| crystal | space group | functional | result |
|---|---|---|---|
| hexagonal GaHAt2 | P63/mmc, hexagonal | ML-r2SCAN+rVV10 shifted to the HSE06 gap | optical absorption edge at 1 μm⁻¹ (direct transitions only) 1.88 eV |
| tetragonal GeHfBi | P4/nmm, tetragonal | ML-r2SCAN | wavelength of the reflectance dip 637 nm |